Machine-learning estimates, not calculations

TiSi(110)/tetragonal HfO<sub>2</sub>(100) junction by ML-r2SCAN+rVV10 (remark: this method failed a lab check: work of separation) -> ideal work of separation (W<sub>sep</sub>) 1.65 J/m²
ZrAl<sub>3</sub>(101)/SrS<sub>2</sub>(112) junction by ML-r2SCAN+rVV10 (remark: this method failed a lab check: work of separation) -> ideal work of separation (W<sub>sep</sub>) 1.77 J/m²
SiGe(110)/SrTa<sub>2</sub>O<sub>6</sub>(100) junction by ML-r2SCAN+rVV10 -> ideal work of separation (W<sub>sep</sub>) 1.43 J/m²
CuSe<sub>2</sub>(010)/Ca<sub>2</sub>Ge(001) junction by ML-r2SCAN+rVV10 (remark: this method failed a lab check: work of separation) -> ideal work of separation (W<sub>sep</sub>) 1.9 J/m²
W(110) coating on KBr(001) by ML-r2SCAN+rVV10 (remark: this method failed a lab check: a work of adhesion's change between two substrates) -> separation work 0.52 J/m²
P63/mmc AuSn(0001) on Fd-3m HfMo2(100) by ML-r2SCAN+rVV10 -> ideal work of separation (W<sub>sep</sub>) 3.82 J/m²
Hf<sub>5</sub>Si<sub>3</sub>(0001)/Ti<sub>2</sub>AlN(0001) junction by ML-r2SCAN+rVV10 -> ideal work of separation (W<sub>sep</sub>) 4.49 J/m²
Fm-3m Co(111) on P4/nmm CaHI(001) by ML-r2SCAN+rVV10 (remark: this method failed a lab check: work of separation) -> ideal work of separation (W<sub>sep</sub>) 0.33 J/m²
Cr<sub>5</sub>B<sub>3</sub>(101)/PtGe(001) junction by ML-r2SCAN+rVV10 -> ideal work of separation (W<sub>sep</sub>) 3.72 J/m²
Fe(110) coating on LiTaO<sub>3</sub>(10−10) by ML-r2SCAN+rVV10 (remark: this method failed a lab check: a work of adhesion's change between two substrates) -> separation work 1.51 J/m²
Dy(10-11)/W<sub>2</sub>B(101) junction by ML-r2SCAN+rVV10 -> ideal work of separation (W<sub>sep</sub>) 3.8 J/m²
PrPt<sub>2</sub>(110)/HfB<sub>2</sub>(10-11) junction by ML-r2SCAN+rVV10 -> ideal work of separation (W<sub>sep</sub>) 3.43 J/m²
Ti<sub>5</sub>Al<sub>2</sub>C<sub>3</sub>(0001)/ferroelectric orthorhombic ZrO<sub>2</sub>(100) junction by ML-r2SCAN+rVV10 (remark: this method failed a lab check: work of separation) -> ideal work of separation (W<sub>sep</sub>) 3.33 J/m²
Fm-3m Pd(110) on P-3m1 CaMg2N2(0001) by ML-r2SCAN+rVV10 (remark: this method failed a lab check: work of separation) -> ideal work of separation (W<sub>sep</sub>) 2.05 J/m²
Bi<sub>2</sub>O<sub>2</sub>Te(101)/BaNiF<sub>6</sub>(10-10) junction by ML-r2SCAN+rVV10 -> ideal work of separation (W<sub>sep</sub>) 0.76 J/m²
CaH<sub>2</sub>(001)/Sm<sub>2</sub>O<sub>2</sub>S(0001) junction by ML-r2SCAN+rVV10 -> ideal work of separation (W<sub>sep</sub>) 1.08 J/m²